# Surrogate-model predictions for possibly hypothetical materials

crystal; symmetry; system; theory; remark; ionization potential [eV]
monoclinic PdRb₂Te₂(20-1) surface; C2/m; -; ML-r²SCAN; -; 3.30
monoclinic SnSrAs₂(11-2) surface; P2₁/c; -; ML-r2SCAN+U; -; 4.26
monoclinic CH₆N₆O(010) surface; P2₁/c; -; ML-r2SCAN+rVV10; -; 6.27
GdSc3O6; P1; (001) surface; ML-r²SCAN; -; 5.50
orthorhombic Cr₂O₃(001) surface; Pbca; -; ML-PBEsol; -; 4.99
tetragonal Zn₂NF(001) surface; I4₁/amd; -; ML-r2SCAN+rVV10; -; 4.83
trigonal BiHoKF₅(11-21) surface; P3₁; -; ML-r²SCAN; 4f levels left out; 4.41
C6H11NO3; P21; (100) surface; ML-r2SCAN+rVV10; -; 5.75
C12H6O3; C2/c; (10-1) surface; ML-r2SCAN+rVV10; -; 5.76
orthorhombic NaTc₃Ge₄(010) surface; Pnma; -; ML-r²SCAN; -; 3.93
K4MgF6; R-3c; (01-12) surface; ML-r²SCAN; -; 6.04
rhombohedral LuOF(0001) surface; R-3m; -; ML-r2SCAN+rVV10; -; 6.86
triclinic Ga₂CaBa₅N₆(110) surface; P1; -; ML-r²SCAN; -; 1.97
rhombohedral Bi₂GaAlO₆(10-10) surface; R-3c; -; ML-r2SCAN+U+rVV10; -; 5.56
monoclinic VMnMg₂O₄(001) surface; P2/m; -; ML-r2SCAN+U+rVV10; -; 3.09
orthorhombic Sc₂CaS₄(210) surface; Pnma; -; ML-r2SCAN+rVV10; -; 5.95
rhombohedral GaAgO₂(01-12) surface; R-3m; -; ML-r²SCAN; -; 5.47
In3BN4; Cm; (021) surface; ML-r2SCAN+rVV10; -; 5.15
monoclinic KSbS₂(100) surface; P2₁/c; -; ML-r²SCAN; -; 5.08
tetragonal FeO₅P(100) surface; P4/n; -; ML-r²SCAN; -; 8.09
NaCuSe2; Pnnm; (010) surface; ML-r²SCAN; -; 5.39
KGd3O2NBr3; Fmmm; (100) surface; ML-r2SCAN+rVV10; -; 4.79
triclinic C₁₆H₃₂O₄(122) surface; P-1; -; ML-r²SCAN; -; 5.87
HgLa2Se2F4; I4/mmm; (001) surface; ML-r²SCAN; -; 6.44
orthorhombic Cd₁₆Al₇ScF₅₆(010) surface; Pnma; -; ML-r²SCAN; -; 8.78
spinel In₂CoS₄(111) surface; -; -; ML-r²SCAN; -; 5.53
hexagonal Dy₃WO₉B(10-10) surface; P6₃; -; ML-r²SCAN; 4f levels left out; 6.95
triclinic Ca₉Sb₂Te₆(010) surface; P-1; -; ML-r2SCAN+rVV10; -; 4.20
Zr2N2S; P-3m1; (01-11) surface; ML-r2SCAN+rVV10; -; 5.30
orthorhombic YLaO₃(121) surface; Pnma; -; ML-r²SCAN; -; 5.59
orthorhombic Be₃Si₆WC₄N₆(010) surface; Pccn; -; ML-r2SCAN+rVV10; -; 4.19
GeI2; Fd-3m; (100) surface; ML-r²SCAN; -; 6.01